A fitted model's guesses for known or invented materials (not simulated directly).

Ag1 In2 Te3 (Imm2), (011)-oriented surface by an ML model of the study of adsorption in HSE06 (starting from r²SCAN+rVV10's structures) => CO adsorption energy (HSE06) -0.1 eV
amorphous Ti$_{0.6}$Hf$_{0.4}$O$_2$ on ML WSe$_2$ by ML-r²SCAN with hybrid band edges (remark: a learned potential made the glass; this method failed a lab check) => conduction band offset (Ti$_{0.6}$Hf$_{0.4}$O$_2$ relative to WSe$_2$) 0.1 eV